Estimates, from a fitted model

compound | ML-estimated direct gap [electronvolts]
Cd0.9Hg0.1Al2Se4, 2.88
Cu3 O12 Sr1 Zr4, 2.33
Ce4 O7 Se3 Si2, 2.19
Cs0.2Rb1.8AgBiBr6, 2.63
Bi1 Cu1 O8 Te2, 2.52
SnS0.46Se0.54, 1.11
Ge0.9Sn0.1Te, 0.33
Ge1 Mn1 S3, 2.22
Al0.32Fe1.68O3, 2.39
Sr3Si2Ag2Se8, 2.53
La1.15Bi0.85S3, 1.54
Al1.8Fe0.2O3, 4.15
Ba3Ca6AlSb2P5, 1.39
Mg2 O7 Os2, 0.34
Ga5 Sb3 Te3, 0.89
Cd2 Si1, 1.10